{"compound": "triclinic Cr₄Si₃B₆Pt₂", "space_group": "#1", "method": "ML-r²SCAN", "net magnetization [T]": 0.004}
{"compound": "orthorhombic AgNi₃Fe₃O₉", "space_group": "#36", "method": "ML-r2SCAN+U shifted to the HSE06 gap", "c-axis refractive index at 589 nm": 2.82}
{"compound": "monoclinic CrHoO₄I", "space_group": "#12", "method": "ML-HSE06", "remark": "4f levels left out", "estimated E_gap with SO coupling [eV]": 1.32}
{"compound": "FrGaMoS2O10", "space_group": "R3m", "method": "ML-r2SCAN shifted to the HSE06 gap", "Δn(λ → ∞)": 0.033}
{"compound": "InPSb (Sb fraction 0.375)–InGaSb (In fraction 0.5625) heterointerface, coherently strained to (001)-oriented AlP₀.₁₂₅Sb₀.₈₇₅", "method": "ML-HSE06+SOC", "estimated band gap of the first layer [eV]": 0.482}
{"compound": "SrPd2SiSn", "space_group": "I4mm", "method": "ML-r²SCAN", "A^U": 0.42}
{"compound": "MgAg6Al5", "space_group": "Cmmm", "method": "ML-r²SCAN", "reflectance (λ = 550 nm) [%]": 73.4}
{"compound": "K5SBrF2", "space_group": "Immm", "method": "ML-r2SCAN+rVV10", "ΔE(VB1–VB2) [eV]": 0.024}
{"compound": "orthorhombic Be₃SiAs₂Te₂", "space_group": "#35", "method": "ML-r²SCAN", "estimated V(dE_g/dV) [eV]": 1.83}
{"compound": "rhombohedral Sn₃Bi₄Te₄", "space_group": "#166", "method": "ML-r2SCAN+rVV10", "K [GPa]": 37}
{"compound": "monoclinic Ni₄VZr₂As₄", "space_group": "#6", "method": "ML-r²SCAN", "C33 [GPa]": 253}
{"compound": "orthorhombic TiTb₂O₅", "system": "for T = 300 K", "method": "ML-r²SCAN", "Λ_median of heat-carrying phonons [nm]": 84}
{"compound": "NiIrGaAl", "space_group": "P4mm", "method": "ML-r²SCAN", "C44 [GPa]": 111.6}
{"compound": "tetragonal Zr₃CuLa₂Ca₂O₁₂", "space_group": "#123", "method": "ML-r2SCAN shifted to the HSE06 gap", "threshold energy for direct absorption of 10 per micrometer [eV]": 4.10}
{"compound": "cubic NbLiTe₆S₆O₂₀", "space_group": "#198", "method": "ML-r2SCAN shifted to the HSE06 gap", "estimated onset energy in excess of the band gap E_g [eV]": 0.036}
{"compound": "monoclinic Li₂Ti₄O₈H", "space_group": "#7", "method": "ML-HSE06", "Δn": 0.284}